Estimated by a model fitted to DFT

Compound, Functional, Remark, Work of separation [J/m²]
Mo(110) on YTaO4(010) (M′-fergusonite structure), surrogate r2SCAN+rVV10, this method failed a lab check: a work of adhesion's change between two substrates, 1.4